Estimated by a model fitted to DFT

1. cubic Na(100) on a tetragonal Sr4As2O(001) substrate: surrogate r2SCAN+rVV10 (remark: this method failed a lab check: work of separation) ideal work of separation 0.4 J m⁻²
2. P6/mmm CoSn(20-21) on Pnnm CrB4(001): surrogate r2SCAN+rVV10 ideal work of separation 3.2 J m⁻²
3. hexagonal Ti5Si3(0001) on a trigonal MgCl2(0001) substrate: surrogate r2SCAN+rVV10 (remark: this method failed a lab check: work of separation) ideal work of separation 0.5 J m⁻²
4. K(110) on top of IrO2(110) (rutile structure): surrogate r2SCAN+rVV10 (remark: this method has passed no lab check, and failed one on pairs that react) ideal work of separation 1.7 J m⁻²
5. Cmmm BiTi8O7(010) on Pnma GaO2H(100): surrogate r2SCAN+rVV10 (remark: this method failed a lab check: work of separation) ideal work of separation 0.9 J m⁻²
6. cubic YRh2(110) on a SiC(110) [F-43m] substrate: surrogate r2SCAN+rVV10 (remark: this method failed a lab check: work of separation) ideal work of separation 3.9 J m⁻²
7. cubic TiW(111) [bcc (111)] on a hexagonal Zr3Al3C5(0001) substrate: surrogate r2SCAN+rVV10 ideal work of separation 3.3 J m⁻²
8. cubic Y2C3(100) on an orthorhombic ZrSi(010) substrate: surrogate r2SCAN+rVV10 ideal work of separation 1.8 J m⁻²